Estimates, from a fitted model

# ML-estimated bulk modulus [gigapascals]; ML-estimated Debye temperature [K]
CrLuSCl4 = 32.7 214
GaVKP2O10 = 37.8 403
TaCl3O = 19.6 177
CrGe2 = 118 467
Y4V3 (Ia-3d) = 61 235
SiPO4 = 47.1 538
AuBa2H6 = 31.2 234
NdSbS4 = 48.2 248
FeSe0.82S0.18 = 36.9 216
Zn3SrTi4O12 = 193 589
Sc6Pt16Al6.96As0.04 = 186 286
PtCd3N (Pm-3m) = 108 214
FeMnP0.78Si0.22 = 138 484
Pr1.8Eu0.2Zr2O7 = 165 506
RbC3 = 23.9 210
MnTaIn3O8 = 169 405
InScO3 = 181 510
ScHSe2 = 33.5 231
Cu0.2FeNi0.8O2 = 167 463
AsO2.5F0.5 = 54 406
Ca3.3La0.7Bi3 = 40.1 197
I4Br2O5 = 16.5 151
HgAg2C4N4 = 17.3 140
In3AsP2 = 65 280